Machine-learning estimates, not calculations

wurtzite AlN in P63mc, C_Al-Ca_Al pair | ML-HSE06 (remark: shallow levels aren't counted) | depth of the -2/-3 level below the CBM 0.23 eV
cubic ZnS, substitutional C on the S site in the first coordination shell of K at an interstitial site | ML-estimated HSE06 (remark: shallow levels aren't counted) | 0/-1 thermodynamic level below the CBM 2.15 eV
α-quartz SiO2, complex of B replacing a Si atom and a P atom occupying an O site | estimated HSE06 (remark: shallow levels aren't counted) | +1/0 thermodynamic level below the CBM 4.99 eV
bulk hexagonal BN, complex of substitutional As on the B site and a single Si atom replacing B at nearest-neighbour separation | ML-HSE06 (remark: shallow levels aren't counted) | transition level below conduction band (+1/0) 2.13 eV
monoclinic ZrO2, single Li atom replacing Zr immediately neighbouring substitutional Ti on the Zr site | ML-HSE06 (remark: shallow levels aren't counted) | energy of the +1/0 transition below the conduction band bottom 4.49 eV
θ-Al2O3, strontium substituting for aluminum beside carbon substituting for aluminum | ML-HSE06 (remark: shallow levels aren't counted) | CBM-referenced depth of ε(+1/0) 5.48 eV
monoclinic HfO2, complex of substitutional Ni on the Hf sublattice and a vacant Hf site | estimated HSE06 (remark: shallow levels aren't counted) | -2/-3 thermodynamic level below the CBM 3.4 eV
β-Ga2O3 in C2/m, single Fe interstitial paired with Li at an interstitial site at nearest-neighbour distance | ML-HSE06 (remark: shallow levels aren't counted) | energy of the +2/+1 transition below the conduction band bottom 0.89 eV
bixbyite In2O3 in Ia-3, substitutional S on the O sublattice beside Ca substituting for In | surrogate HSE06 (remark: shallow levels aren't counted) | +3/+1 thermodynamic level below the CBM 1.26 eV
rutile TiO2 in P42/mnm, first-neighbour pair formed by one C atom in place of a host O atom and interstitial Cr | estimated HSE06 (remark: shallow levels aren't counted) | +8/+6 level below the conduction band minimum 1.52 eV
cuprite Cu2O, B substituting for Cu adjacent to the Ba-on-Cu substitution | ML-predicted HSE06 (remark: shallow levels aren't counted) | transition level below conduction band (+2/+1) 1.28 eV
zinc-blende InP, Ga on P's site next to interstitial Be | estimated HSE06 (remark: shallow levels aren't counted) | energy of the +1/0 transition below the conduction band bottom 0.93 eV
hafnon, HfSiO4, Fe on Hf's site next to Re on Hf's site | ML-HSE06 (remark: shallow levels aren't counted) | energy of the +3/+2 transition below the conduction band bottom 6.86 eV
zinc-blende GaP, B_Ga-Ni_Ga pair | ML-estimated HSE06 (remark: shallow levels aren't counted) | transition level below conduction band (0/-1) 1.85 eV
HfZrO4 in Pc, Sc in place of one Hf atom next to a vacancy on the Zr site, an ordered alloy | estimated HSE06 (remark: shallow levels aren't counted) | E_C − ε(-3/-5) 3.41 eV